Estimated by a model fitted to DFT

Formula	Case	Functional	Remark	Result
monoclinic HfO2	B replacing a Hf atom paired with a vacant O site	estimated HSE06	shallow levels aren't counted	transition level above valence band (0/-1) 4.39 eV
β-Ga2O3	complex of an extra, interstitial N atom and interstitial O	ML-predicted HSE06	shallow levels aren't counted	transition level for +2/+1 relative to the VBM 1.18 eV